Q: What does ML-r²SCAN+rVV10 give for Pnma TiB(001) on P21/c PrCuS2(001) (remark: this method failed a lab check)?
A: The interfacial work of separation is 2.42 J/m^2.

Q: What does ML-r²SCAN+rVV10 with HSE06 band edges give for the PbClF(001) (P4/nmm)/MoSe2(0001) (P63/mmc) interface?
A: The VBO (film − the substrate) is -2.76 eV.

Q: What does ML-hybrid DFT (HSE06) give for Sm12Ta3AsO28 [C2/m, No. 12] (remark: 4f levels left out)?
A: The predicted bandgap is 4.77 eV.

Task: estimate the ML-r²SCAN+rVV10 result for the (130) surface of Hf3AlO [Cmcm].
Answer: surface energy σ 1.94 J/m^2